These calculated values have been blurred a little, so none is exact

We ran approximate HSE06 on substitutional N on the O sublattice next to a vacancy on the O site in α-quartz SiO2 (remark: N_O–v_O(+1) has rearranged away from the named sites) and found that its defect-pair binding energy for N_O(0) + v_O(+1) → N_O–v_O(+1) is 4.27 eV. When the Si_Zr-Si_Zr complex in monoclinic ZrO2 is calculated with approximate HSE06, the ε(+1/0) above the valence band maximum is 0.57 eV. We ran approximate HSE06 on Li replacing a Zn atom next to a Sn atom occupying an In site in crystalline InGaZnO4, with Ga and Zn ordered in rows and found that its CBM-referenced depth of ε(+1/0) is 2.8 eV. When the O_i-O_i complex in polar orthorhombic HfO2 is calculated with approximate HSE06 (remark: O_i–O_i(-4) may not be converged), the CBM-referenced depth of ε(-2/-4) is 4.24 eV. When In substituting for Ga paired with In substituting for Ga in zinc-blende GaAs in F-43m is calculated with approximate HSE06, the binding energy in the neutral charge state is 0.39 eV. When the Cl_S-V_W complex in 2H-WS2 in P63/mmc is calculated with approximate HSE06, the binding energy with the Fermi level at mid-gap is 2.44 eV. We ran approximate HSE06 on the C_O substitutional defect and Zn substituting for Ga on neighbouring sites in β-Ga2O3 in C2/m and found that its binding energy of the 0 complex is 0.87 eV. When a complex of a single Ca atom replacing Al and a single Be atom replacing Al at nearest-neighbour separation in wurtzite AlN is calculated with approximate HSE06 (remark: the host may rearrange around Be_Al–Ca_Al(+2)), the charge-conserving binding energy for Be_Al(0) + Ca_Al(+1) + h⁺ → Be_Al–Ca_Al(+2) is 1.12 eV. We ran approximate HSE06 on a Fe atom at an interstitial site beside substitutional Au on the Si sublattice in silicon and found that its binding energy for Au_Si(-1) + Fe_i(0) → Au_Si–Fe_i(-1) is 0.64 eV. We ran approximate HSE06 on In substituting Ga and migrating via a Ga vacancy carrying total charge -3 in GaP (zinc-blende) (remark: The r2SCAN search in 216 sites also met a path whose top is at only about 2.1 eV) and found that its activation energy for migration (in all three dimensions) is 2.27 eV. We ran approximate HSE06 on N at a site normally held by O and Hf at a site normally held by Ge side by side in alpha-quartz GeO2 and found that its position of the 0/-1 level above the VBM is 3.45 eV. When a complex of Hf at an Al site and substitutional Zr on the Al sublattice in α-Al2O3 is calculated with approximate HSE06, the +2/+1 ionization level above the VBM is 5.42 eV.